Surrogate-model predictions

## CuAlO<sub>2</sub>(01-12) (R-3m) covered by ScNiSb(110) (F-43m)
estimated r2SCAN+rVV10 results
interfacial work of separation: 1.55 J/m2

## Ag<sub>2</sub>O<sub>3</sub>(010) (Fdd2) covered by VNi<sub>3</sub>(001) (I4/mmm)
estimated r2SCAN+rVV10 results
remark: this method failed a lab check: work of separation
interfacial work of separation: 8.03 J/m2

## P4132 Mo3Al2C(110) on P6222 TaGe2(10-10)
estimated r2SCAN+rVV10 results
interfacial work of separation: 3.53 J/m2

## B<sub>6</sub>O(01-12) (R-3m) covered by GdTaO<sub>4</sub>(001) (P2/c)
estimated r2SCAN+rVV10 results
interfacial work of separation: 2.82 J/m2